Machine-learning estimates, not calculations

compound & method & remark & separation work [J/m^2] \\
\hline
Fm-3m Ni(111) on I41md TaAs(001) & estimated r2SCAN+rVV10 & - & 4.9 \\
tetragonal TaAs(103)/hexagonal MgB$_{2}$(10$\bar{1}$0) interface & estimated r2SCAN+rVV10 & - & 2.3 \\
hexagonal Zn(10$\bar{1}$0)/hexagonal CuI(10$\bar{1}$0) interface & estimated r2SCAN+rVV10 & this method failed a lab check: work of separation & 0.6 \\
hexagonal C(0001)/tetragonal Ni$_{2}$B(101) interface & estimated r2SCAN+rVV10 & - & 0.6 \\
orthorhombic RuB$_{2}$(110)/tetragonal AlGaAs$_{2}$(112) [zincblende (110)] interface & estimated r2SCAN+rVV10 & this method failed a lab check: work of separation & 2.1 \\
P63/mmc Cd(10-11) on I4/mcm CuAl2(101) & estimated r2SCAN+rVV10 & - & 1.7 \\
cubic SnF$_{3}$(100)/orthorhombic RbO(001) interface & estimated r2SCAN+rVV10 & - & 0.3 \\
Pm-3m SrHg(110) on P4/mbm Nb3B2(110) & estimated r2SCAN+rVV10 & - & 2.3 \\
cubic Ta(110)/hexagonal Nb$_{3}$Se$_{4}$(11$\bar{2}$0) interface & estimated r2SCAN+rVV10 & - & 2.3 \\
cubic LaZn(110)/cubic Mo$_{3}$Ga(100) interface & estimated r2SCAN+rVV10 & - & 3.1 \\
P63/mmc PtSn(10-11) on I4/mmm NbGa3(101) & estimated r2SCAN+rVV10 & - & 2.7 \\
rhombohedral RbLaSe$_{2}$(10$\bar{1}$4)/monoclinic LaTaO$_{4}$(001) interface & estimated r2SCAN+rVV10 & - & 0.6 \\